Values estimated by a neural network for real and hypothetical materials (not simulated directly):

ML-r²SCAN+U+rVV10 run on ZnSn2F6 (P-3) finished: predicted band gap = 3.8 eV
ML-r²SCAN run on AuPtNdBa (P3m1) (remark: 4f levels left out) finished: predicted band gap = 0.0 eV